Machine-learning estimates, not calculations

## HfO2 [Pca2_1, #29], silicon-indium pair (Si_Hf–In_Hf)
ML-predicted HSE06 results
remark: shallow levels aren't counted
(0/+) CTL below the CBM: 5.45 eV

## monoclinic ZrO2, tungsten-gallium pair (W_Zr–Ga_Zr)
ML-predicted HSE06 results
remark: shallow levels aren't counted
(3-/2-) CTL above the VBM: 5.18 eV

## α-quartz GeO2 [P3_121, #152], chlorine-phosphorus pair (Cl_i–P_O)
ML-HSE06 results
remark: shallow levels aren't counted
(2+/3+) CTL above the VBM: 0.73 eV

## w-AlN, chromium-silicon pair (Cr_i–Si_Al)
estimated HSE06 results
complex binding energy for Si_Al[+] + Cr_i[2+] → (Si_Al-Cr_i)[3+] (positive if bound): -1.18 eV

## CaF2 [Fm-3m, #225], calcium-vacancy-assisted migration of calcium-site boron, fluorite-type, charge state -1
ML-r2SCAN results
migration barrier: 1.38 eV

## BAs [F-43m], Ru migration by the interstitial mechanism, zinc-blende, charge 0
surrogate r2SCAN results
migration barrier: 1.9 eV

## MgO [Fm-3m, #225], fluorine-beryllium pair (F_O–Be_Mg)
surrogate HSE06 results
remark: shallow levels aren't counted
(-/0) CTL above the VBM: 6.42 eV

## bixbyite In2O3 [Ia-3], Mg on In's site next to S on O's site
ML-predicted HSE06 results
complex binding energy for Mg_In[-] + S_O[0] → (Mg_In-S_O)[-] (positive if bound): 0.23 eV

## wurtzite GaN [P6_3mc, #186], phosphorus-manganese pair (P_N–Mn_Ga)
ML-estimated HSE06 results
remark: shallow levels aren't counted
(0/+) CTL above the VBM: 1.03 eV

## 2H-WS2 [P63/mmc], Ca on W's site next to Si on W's site
ML-HSE06 results
complex binding energy for Ca_W[0] + Si_W[0] → (Ca_W-Si_W)[0] (positive if bound): 1.14 eV

## corundum (Al2O3), vacancy-tin pair (V_Al–Sn_Al)
ML-predicted HSE06 results
remark: shallow levels aren't counted
(-/0) CTL above the VBM: 1.39 eV

## beta-Ga2O3 [C2/m], Ni on Ga's site next to Zr on Ga's site
ML-HSE06 results
complex binding energy for neutral defects (positive if bound): 3.11 eV

## 3C-SiC, selenium-selenium pair (Se_C–Se_C)
estimated HSE06 results
complex binding energy for E_F at the CBM (positive if bound): -1 eV

## diamond cubic Si [Fd-3m, #227], nitrogen-magnesium pair (N_Si–Mg_Si)
ML-predicted HSE06 results
complex binding energy for neutral defects (positive if bound): 2.41 eV

## diamond (C), nitrogen-sodium pair (N_i–Na_C)
surrogate HSE06 results
complex binding energy for Na_C[0] + N_i[0] → (Na_C-N_i)[0] (positive if bound): 4.81 eV

## WSe2 [P63/mmc], In migration by the interstitial mechanism, bulk 2H, charge +1
estimated r2SCAN results
migration barrier: 1.48 eV